Estimates for ideal, clean interfaces

When Pt$_2$Ge(11-21) (P-62m) covered by V(110) (Im-3m) is calculated with ML-estimated r2SCAN+rVV10, the work of separation is 4.89 J/m².
When HfZrO$_4$(001) (P-1) [baddeleyite (001)] covered by ZrO$_2$(111) (Fm-3m) is calculated with ML-estimated r2SCAN+rVV10, the work of separation is 1.75 J/m².